Estimates for ideal, clean interfaces

At the ML-r2SCAN+rVV10 level, CuZn (110) on an Al-terminated LiAlO2 (101) substrate (remark: this method failed a lab check: a work of adhesion's change between two substrates) shows a W_sep of 1.26 J/m^2.
At the ML-r2SCAN+rVV10 level, CuAu (101) on a BaWO4 (101) substrate (remark: this method failed a lab check: a work of adhesion's change between two substrates) shows a W_sep of 0.51 J/m^2.
At the ML-r2SCAN+rVV10 level, cubic LiZn (110) on a tetragonal Ta2Se (001) substrate shows a W_sep of 0.77 J/m^2.
At the ML-r2SCAN+rVV10 level, cubic PtSn2 (111) on a bcc Na (110) substrate shows a W_sep of 1.25 J/m^2.
According to ML-r2SCAN+rVV10, orthorhombic Cr3C2 (100) on a L12 HfIr3 (100) substrate has a W_sep of 5.92 J/m^2.
At the ML-r2SCAN+rVV10 level, orthorhombic ScSi (010) on a hexagonal ZnS (10-10) [4H polytype] substrate (remark: this method failed a lab check: work of separation) shows a W_sep of 1.51 J/m^2.
According to ML-r2SCAN+rVV10, orthorhombic V6Si5 (110) on a foordite SnNb2O6 (001) substrate (remark: this method failed a lab check: work of separation) has a W_sep of 1.73 J/m^2.
At the ML-r2SCAN+rVV10 level, tetragonal BaHfN2 (001) on a tetragonal Cu2CdSiTe4 (001) substrate shows a W_sep of 1.06 J/m^2.
According to ML-r2SCAN+rVV10, Fm-3m Ac(110) on Im-3m Ta(110) has a W_sep of 2.26 J/m^2.
At the ML-r2SCAN+rVV10 level, cuprite Cu2O (111) on a loellingite FeAs2 (001) substrate shows a W_sep of 1.8 J/m^2.
According to ML-r2SCAN+rVV10, cubic RuAl (100) on a pyrochlore Ca2Ta2O7 (100) substrate (remark: this method failed a lab check: work of separation) has a W_sep of 1.41 J/m^2.
According to ML-r2SCAN+rVV10, C2/c Cu6Sn5(001) on I-42d CuGaS2(110) (remark: this method failed a lab check: work of separation) has a W_sep of 1.12 J/m^2.
At the ML-r2SCAN+rVV10 level, orthorhombic V2B3 (010) on a monoclinic TiO (201) substrate shows a W_sep of 3.91 J/m^2.
According to ML-r2SCAN+rVV10, rhombohedral Ba3Nb2O8 (0001) on a 4H SiC (10-10) substrate has a W_sep of 1.29 J/m^2.
According to ML-r2SCAN+rVV10, CsCl-type YbIn (110) on an A15 Nb3Te (110) substrate has a W_sep of 3.03 J/m^2.
At the ML-r2SCAN+rVV10 level, cubic SrHg (110) on a cubic SrF2 (110) substrate (remark: this method failed a lab check: work of separation) shows a W_sep of 0.97 J/m^2.